Values estimated by a neural network (not simulated directly):

According to ML-r²SCAN+rVV10, the TiO₂(112) (I4₁/amd)/tetragonal PbTiO₃(210) interface has an interface dipole of 1.04 eV.
At the ML-r²SCAN+rVV10 level, MgNBr in P4/nmm shows a universal anisotropy index of 7.1.
According to ML-r²SCAN+rVV10 with HSE06 band edges, Br at the O position in As₂O in P6₃mc (at the allowed chemical potentials that minimize its formation energy) (remark: further charges may be stable) has a formation energy with Fermi level at valence band top (charge -1) of 3.55 eV.
According to ML-r²SCAN+rVV10, Lu₁₄H₁₄MnN₁₀ in P1̄ has an elastic constant (C66) of 84.5 GPa.